Estimated by a model fitted to DFT

Within ML-r2SCAN+rVV10, the RuO2(110)/MgTe2(100) interface (remark: this method failed a lab check: work of separation) is found to have a work of separation of 1.3 J/m². Within ML-r2SCAN+rVV10, the V8N(100)/BaNb4O6(001) interface is found to have a work of separation of 2.7 J/m². Within ML-r2SCAN+rVV10, the PdTe(0001)/Sc5Ge3(0001) interface is found to have a work of separation of 3.7 J/m². the Nb3Au(110)/TaN(10-10) [P-6m2] interface was studied in ML-r2SCAN+rVV10, where its work of separation equals 4.1 J/m². the YB6(110)/Cu2O(110) interface was studied in ML-r2SCAN+rVV10 (remark: this method failed a lab check: work of separation), where its work of separation equals 2.7 J/m². Within ML-r2SCAN+rVV10, the TmTl(111)/MgO2H2(0001) interface (remark: this method failed a lab check: work of separation) is found to have a work of separation of 1 J/m². the Ti(0001)/HoTl(100) interface was studied in ML-r2SCAN+rVV10, where its work of separation equals 3.2 J/m². the LaZn(110)/Sc2Se3(001) interface was studied in ML-r2SCAN+rVV10 (remark: this method failed a lab check: work of separation), where its work of separation equals 1.5 J/m².